Approximate values from a learned model for possibly hypothetical materials

Q: What does an ML model of a dielectric-dependent hybrid + SOC give for the interface of KNbO₃ with BiInO₃, pseudomorphic on SrSnO₃(001) (remark: this method failed a lab check)?
A: The CBO (BiInO₃ − KNbO₃) is 1.3 eV.

Q: What does ML-r²SCAN give for ZnS (001) covered by AuZn?
A: The interfacial energy σ is 0.8 J/m^2.

Task: estimate the ML-r²SCAN result for Sc7Te4AsS in I-42m.
Answer: room-temperature resistivity 105 uOhm cm

Task: estimate the ML-HSE result for PbLa₆O₄(PO₄)₄ in P1̄ (remark: without LO-TO splitting).
Answer: top zone-centre optical mode 1103 cm⁻¹

Task: estimate the ML-r2SCAN+rVV10 result for Ru₇B₃ (101̄0) on Y₃TaO₇ (110), lattice match 2 (remark: this method failed a lab check).
Answer: work of interfacial separation 2.0 J/m^2

Task: estimate the ML-r²SCAN result for Na₂In₂GeSe₆ in Cc.
Answer: optical permittivity ε_opt 5.3

Q: What does an ML model of the study of a defect (r2SCAN, against HSE06's band edges) give for Rh on Sb's site in Na8SbNb7O24 in P-6 (remark: further charges may be stable)?
A: The defect formation energy at mid-gap under the most favorable growth conditions is 0.9 eV.

Q: What does an ML model of a learned potential give for amorphous Ge49As21Se30?
A: The volumetric mass density is 4.7 g/cm3.

Task: estimate the ML-r2SCAN+U result for Mo₂O₂(PO₄)(P₂O₇) in P1̄.
Answer: bulk modulus K 40 GPa

Task: estimate the ML-r2SCAN+rVV10 result for zircon-structured ScPO₄ (100) covered by Cu₃Au (111) (remark: this method failed a lab check).
Answer: work of separation (WoS) 0.6 J/m^2

Task: estimate the ML-r²SCAN result for a Rh₂Zn₆Ga(111̄) slab in C2/m.
Answer: work function φ 4.3 eV

Task: estimate the ML-r2SCAN+rVV10 result for Ba3SrBi2S in Immm.
Answer: hole effective mass mh* 0.5 m_e